Estimated by a model fitted to DFT

| compound | functional | remark | result |
|---|---|---|---|
| Cr(110) [Im3̄m]/Fe₃C(110) [Pnma] | ML-estimated r2SCAN+rVV10 | - | interface separation energy 4.38 J/m2 |
| NiSb₂(101) [Pnnm]/YSi₂(001) [I4₁/amd] | ML-estimated r2SCAN+rVV10 | - | interface separation energy 1.45 J/m2 |
| Fm-3m Rb2SnCl6(100) on Pmmn CrSBr(001) | ML-estimated r2SCAN+rVV10 | - | interface separation energy 0.16 J/m2 |
| Nb(110) coating on YAlO₃(100) | ML-estimated r2SCAN+rVV10 | this method failed a lab check: a work of adhesion's change between two substrates | work of interfacial separation per unit area 1.89 J/m2 |
| NbO(100) [Pm3̄m]/Ca₂Si(100) [Pnma] | ML-estimated r2SCAN+rVV10 | this method failed a lab check: work of separation | interface separation energy 1.86 J/m2 |
| Pm-3m K3AuO(100) on I4/mmm Ba2ZrS4(001) | ML-estimated r2SCAN+rVV10 | - | interface separation energy 0.46 J/m2 |
| Hf(101̄0) [P6₃/mmc]/TaON(100) [P2₁/c] | ML-estimated r2SCAN+rVV10 | this method failed a lab check: work of separation | interface separation energy 3.15 J/m2 |
| Fm-3m RbBr(110) on Pnnm FeAs2(010) | ML-estimated r2SCAN+rVV10 | - | interface separation energy 0.21 J/m2 |